Learned estimates of DFT results for materials that may not exist (not calculations).

* β-(AlₓGa₁₋ₓ)₂O₃ (x = 0.375)–β-Al₀.₂₅In₀.₂₅Ga₁.₅O₃ heterointerface, coherently strained to (2̄01)-oriented β-In₀.₂₅Ga₁.₇₅O₃: an ML model of a dielectric-dependent hybrid + SOC (remark: this method failed a lab check) electron barrier from the first layer into the second -0.4 eV
* bcc Ca, Nb in dilute solid solution: ML-r2SCAN heat of solution from its element 1.5 eV
* W3Cd on amorphous SiO2: ML-r2SCAN (remark: a learned potential made the glass; this method failed a lab check) effective work function 3.9 eV
* (310)-oriented perovskite AlTi₃N surface: ML-r2SCAN work function 3.7 eV
* Pd₉Sc₂Y (space group P4/mmm): ML-r2SCAN estimated band gap 0.0 eV
* Ca₀.₅Pb₀.₅Zr₀.₇₅Sn₀.₂₅O₃–BaTiₓGe₁₋ₓO₃ (x = 0.25) heterointerface, coherently strained to (001)-oriented Ba₀.₅Sr₀.₅Hf₀.₇₅Ge₀.₂₅O₃: an ML model of a dielectric-dependent hybrid + SOC (remark: this method failed a lab check) electron barrier from the first layer into the second -2.3 eV
* (013)-oriented Sc₄Si₇Ni₁₂Ge surface (space group Imm2): ML-r2SCAN surface energy 1.9 J/m2
* ZrGe2 on CdS(10-10): ML-r2SCAN with HSE06 band edges (remark: this method failed a lab check) electron barrier 0.0 eV
* film of Os(0001) on PbWO₄(101): ML-r2SCAN+rVV10 with HSE06 band edges electron barrier 2.0 eV
* SnSb (space group Fm-3m): ML-r2SCAN bulk modulus 56 GPa
* CaGa(BO3)F2 (space group P63/m), O on F's site: ML-HSE06 (remark: further charges may be stable) transition level above valence band (+1/0) 1.2 eV
* InMgSi (space group P2₁/c): ML-PBEsol resistivity at 300 K 30 μΩ cm